Learned estimates of DFT results for materials that may not exist (not calculations)

Calculations on RbSbTe3 (space group P2_1, No. 4) with ML-r2SCAN+rVV10 yield a CB1–CB2 separation of 0.29 eV.

With ML-DFT-r2SCAN, we obtain for CsBaRhF6 (space group P-1, No. 2) a CB1–CB2 separation of 0.03 eV.

With ML-r2SCAN+rVV10, we obtain for Sn3Sb5Rh3Se6S9 (space group P1, No. 1) a CB1–CB2 separation of 0.21 eV.

Calculations on BaInF5 (space group Pbam, No. 55) with ML-DFT-r2SCAN yield a CB1–CB2 separation of 0.80 eV.

Calculations on double perovskite Cs2KBiBr6 with ML-r2SCAN+rVV10 yield a CB1–CB2 separation of 0.32 eV.

With ML-DFT-r2SCAN, we obtain for CaMoON2 (space group P1, No. 1) a CB1–CB2 separation of 0.49 eV.

With ML-DFT-r2SCAN, we obtain for K2NaHo3TeS8 (space group P1, No. 1) a CB1–CB2 separation of 0.31 eV.

Calculations on zinc diphosphate (space group C2/c, No. 15) with ML-DFT-r2SCAN yield a CB1–CB2 separation of 2.10 eV.

With ML-r2SCAN+rVV10, we obtain for Cs2Cd3S4 (space group P1, No. 1) a CB1–CB2 separation of 1.09 eV.

Calculations on Rb2PbTh2Te6 (space group C2/m, No. 12) with ML-r2SCAN+rVV10 yield a CB1–CB2 separation of 0.16 eV.

Calculations on Ca3Ga7Sn3SbRuO24 (space group P-1, No. 2) with ML-DFT-r2SCAN yield a CB1–CB2 separation of 0.35 eV.

With ML-r2SCAN+rVV10, we obtain for LiBi3Te5 (space group C2, No. 5) a CB1–CB2 separation of 0.25 eV.

Calculations on CdSnF4 (space group P-1) with ML-DFT-r2SCAN yield a CB1–CB2 separation of 1.14 eV.

Calculations on Ba3AlPtO6 (space group P-1, No. 2) with ML-DFT-r2SCAN yield a CB1–CB2 separation of 0.57 eV.

With ML-r2SCAN+rVV10, we obtain for ScAuSe2 (space group Pbcm, No. 57) a CB1–CB2 separation of 0.00 eV.

With ML-DFT-r2SCAN, we obtain for InMoS4F (space group C2/m, No. 12) a CB1–CB2 separation of 0.42 eV.

Calculations on Ge36H44 (space group P-1, No. 2) with ML-r2SCAN+rVV10 yield a CB1–CB2 separation of 0.27 eV.

Calculations on F11H16ClN (space group P21) with ML-r2SCAN+rVV10 yield a CB1–CB2 separation of 1.29 eV.

Calculations on Rb4Na2Sr3Sc2P6 (space group C2/c, No. 15) with ML-DFT-r2SCAN yield a CB1–CB2 separation of 0.17 eV.

Calculations on RbReBrCl3 (space group Ama2, No. 40) with ML-r2SCAN+rVV10 yield a CB1–CB2 separation of 0.00 eV.

With ML-DFT-r2SCAN, we obtain for Pb2V2O5(SO3)2 (space group P-1, No. 2) a CB1–CB2 separation of 0.07 eV.

With ML-r2SCAN+rVV10, we obtain for ordered MgTe0.5Se0.5 (space group Pmmn, No. 59) a CB1–CB2 separation of 0.37 eV.

Calculations on Ca(OH)F (space group P2_12_12_1, No. 19) with ML-DFT-r2SCAN yield a CB1–CB2 separation of 1.33 eV.

With ML-DFT-r2SCAN, we obtain for LuZnPO (space group R-3m) a CB1–CB2 separation of 0.42 eV.

Calculations on KBe2GaF8 (space group R-3m, No. 166) with ML-DFT-r2SCAN yield a CB1–CB2 separation of 2.94 eV.

Calculations on C10H4F4N2O2 (space group C2/c, No. 15) with ML-r2SCAN+rVV10 yield a CB1–CB2 separation of 0.03 eV.

With ML-r2SCAN+rVV10, we obtain for ordered Ca3As1.5P0.5 (space group P2_1/c, No. 14) a CB1–CB2 separation of 0.24 eV.

Calculations on C12H36Cl2MoP4 (space group I-42m, No. 121) with ML-r2SCAN+rVV10 yield a CB1–CB2 separation of 0.20 eV.

Calculations on Li2ThN2 (space group P-3m1, No. 164) with ML-DFT-r2SCAN yield a CB1–CB2 separation of 1.31 eV.

With ML-DFT-r2SCAN, we obtain for CeZr3O8 (space group P-1, No. 2) a CB1–CB2 separation of 0.02 eV.

With ML-DFT-r2SCAN, we obtain for Cs4LiAc8Ag3F32 (space group P-1) a CB1–CB2 separation of 1.19 eV.

Calculations on Ca2TaTlC2O9 (space group P-31c, No. 163) with ML-r2SCAN+rVV10 yield a CB1–CB2 separation of 0.04 eV.